Predictions of a model fitted to DFT for possibly hypothetical materials (not first-principles results):

We ran ML-hybrid DFT (HSE06) on Ba2YLaO5 (P-1, no. 2) and found that its estimated smallest direct band-gap energy Eg,dir is 4.52 eV.